Sn28H22N2O18Sm2 [P-1]
functional: ML-r²SCAN+rVV10
hole effective mass: 1.97 mₑ

Zn2WO5 [P-3]
functional: ML-DFT-r2SCAN
hole effective mass: 2.54 mₑ

KRb5F6 [Pmna]
functional: ML-DFT-r2SCAN
hole effective mass: 5.5 mₑ

Ca2La2MgMnO8 [P21]
functional: ML-r²SCAN+U
hole effective mass: 4.6 mₑ

MgOsF6 [R-3]
functional: ML-DFT-r2SCAN
hole effective mass: 19.1 mₑ

Mg2Bi3TiS8 [R-3m]
functional: ML-DFT-r2SCAN
hole effective mass: 7.3 mₑ

Sn(OH)Br [Pbam]
functional: ML-r²SCAN+rVV10
hole effective mass: 1.09 mₑ

CsNdPo2 [R-3m]
functional: ML-r²SCAN+rVV10
hole effective mass: 0.49 mₑ